| Compound | Symmetry | System | Functional | Remark | Result |
|---|---|---|---|---|---|
| Pd4PtZn3 | Pmmm | - | ML-DFT-r2SCAN | - | Drude plasma energy ħΩ_p 5.29 eV |
| Hf2TiSnO8 | P2, No. 3 | H interstitial | an ML model of the study of a defect (r2SCAN, against HSE06's band edges) | further charges may be stable | defect formation energy at mid-gap under the most favorable growth conditions -0.11 eV |
| junction between ZnTe0.875S0.125 and InP grown on InP(001) | - | - | ML-HSE06 + SOC | this method failed a lab check | VBO (ZnS0.125Te0.875 relative to InP) 0.43 eV |
| amorphous SiO2/HfO2 with a dipole layer of Ac oxide | - | - | ML-DFT-r2SCAN | a learned potential made the glass; this method failed a lab check; the HfO2 is largely crystalline | ΔVT -0.599 V |